Estimates, from a fitted model

For each compound: ML-estimated band gap [eV]; ML-estimated enthalpy of formation [eV/atom]; ML-estimated relative permittivity; ML-estimated Debye temperature Θ_D [K]; ML-estimated bulk modulus [GPa]
AlVTe1.5Ti0.5O8, 2.91, -2.23, 23.9, 425, 57
BiOCl0.91I0.09, 2.79, -1.31, 45.5, 193, 51
P3CBr13N2, 3.19, -0.30, 5.2, 122, 8.8
KErCdTe3 (Cmcm), 1.79, -1.16, 12.7, 151, 22.5
AlPrSe3, 2.03, -1.66, 17.3, 251, 61
Ce0.97La0.03O1.97, 3.23, -3.80, 23.9, 452, 205
BiRbP2S6, 2.32, -0.61, 15.9, 196, 22.3
Co0.17Ni0.83TiO3 (R-3), 2.31, -2.48, 21.7, 596, 189
Fe0.9Sb0.1NbO4, 1.97, -2.40, 28.1, 529, 191
Ag2Li12C3S3Br2N6, 3.65, -0.84, 7.7, 295, 32.9
Zn5Ba3Rb2Sb6, 0.34, -0.65, 17.5, 185, 31.6
GaGeTe3, 0.95, -0.27, 17.6, 181, 35.1
Na0.9K0.1Sb3F10, 5.07, -2.49, 9.6, 223, 23.0
VFeBa2O6, 1.75, -2.73, 19.2, 383, 101
Hg4Al5RbS12, 2.76, -0.97, 12.2, 208, 34.4
KH4C3As3O4, 3.64, -0.61, 5.6, 226, 13.2
Ag3AsBGa3O10, 2.86, -1.64, 9.3, 324, 101
Cd0.33Hg0.67Te, 0.23, -0.27, 16.7, 142, 41.5
Lu0.4Bi0.6SeI (Pnma), 1.34, -0.87, 25.4, 135, 24.5
TeI0.9S0.1, 1.13, -0.08, 19.0, 119, 14.5
BaIr2OsO6, 0.38, -1.40, 17.5, 309, 162
Mg0.83Ca0.17S, 4.61, -1.85, 13.7, 493, 70
Mg0.39Ca2.61N2, 2.19, -0.95, 14.4, 471, 82
SeI4, 1.20, 0.03, 7.6, 103, 9.8